Surrogate-model predictions

{"formula": "Re(0001) on top of Li-terminated LiAlO₂(101)", "xc": "estimated r2SCAN+rVV10", "remark": "this method failed a lab check: a work of adhesion's change between two substrates", "interface separation energy [J m-2]": 0.75}
{"formula": "tetragonal CuBS₂(101)/cubic NdPdBi(110) junction", "xc": "estimated r2SCAN+rVV10", "work of separation per unit area [J m-2]": 1.3}
{"formula": "I4/m Nb5Te4(100) on P-4m2 CdZnTe2(112) [zincblende (110)]", "xc": "estimated r2SCAN+rVV10", "remark": "this method failed a lab check: work of separation", "work of separation per unit area [J m-2]": 0.18}
{"formula": "tetragonal Pt₂Si(112)/cubic Li₂Te(111) junction", "xc": "estimated r2SCAN+rVV10", "remark": "this method failed a lab check: work of separation", "work of separation per unit area [J m-2]": 0.96}
{"formula": "hexagonal Pt₂Si₃(0001)/cubic K₂SnCl₆(110) junction", "xc": "estimated r2SCAN+rVV10", "remark": "this method failed a lab check: work of separation", "work of separation per unit area [J m-2]": 0.46}
{"formula": "monoclinic NbAs₂(001)/orthorhombic ScSi(010) junction", "xc": "estimated r2SCAN+rVV10", "work of separation per unit area [J m-2]": 2.3}
{"formula": "W(110) (Im-3m)/rhombohedral SrCN₂(11-20) junction", "xc": "estimated r2SCAN+rVV10", "remark": "this method failed a lab check: work of separation", "work of separation per unit area [J m-2]": 1.02}
{"formula": "Ir(111) on top of B-terminated Mo₂B(001)", "xc": "estimated r2SCAN+rVV10", "remark": "this method has passed no lab check, and failed one on pairs that react", "interface separation energy [J m-2]": 4.8}